orthorhombic Sc$_{12}$Mn$_{3}$Fe$_{7}$Si$_{5}$ [Pnma] / ML-r2SCAN / vibrational Helmholtz free energy at 600 K: -121 meV/atom
orthorhombic Ta$_{3}$Ge [Cmcm] / ML-r2SCAN / elastic stiffness constant C$_{44}$: 92.5 GPa